Properties predicted by machine learning

rhombohedral YLaB₂N₄ [R3̄m] / ML-r²SCAN / predicted band gap: 2.46 eV
amorphous 73.9Al₂O₃·26.1TeO₂ / ML-r2SCAN+rVV10 (remark: a learned potential made the glass) / E-modulus: 135 GPa